Surrogate-model predictions

rhombohedral CdCN$_{2}$(11-20) covered by cubic HfMo$_{2}$(110); ML-r2SCAN+rVV10 (remark: this method failed a lab check: work of separation); work of separation W$_{sep}$ 2.4 J/m^2
SnSe(010) [Cmcm] covered by tetragonal BiOCl(001); ML-r2SCAN+rVV10; work of separation W$_{sep}$ 0.3 J/m^2
Imm2 Cu2GeTe3(121) on I4/mcm Mo5Ge3(110); ML-r2SCAN+rVV10; work of separation W$_{sep}$ 2.6 J/m^2
tetragonal BaO$_{2}$(110) covered by cubic Ir(100); ML-r2SCAN+rVV10 (remark: this method failed a lab check: work of separation); work of separation W$_{sep}$ 1.2 J/m^2